Machine-learning estimates, not calculations

The Cl_C-Te_Si complex in 3C-SiC was studied in ML-predicted HSE06 (remark: shallow levels aren't counted), where its transition level for +2/+1 relative to the VBM equals 1.85 eV.

A single Cu interstitial as a nearest neighbour of F occupying one O site in monoclinic HfO2 was studied in ML-predicted HSE06 (remark: shallow levels aren't counted), where its ε(+3/+2) above the valence band maximum equals 2.07 eV.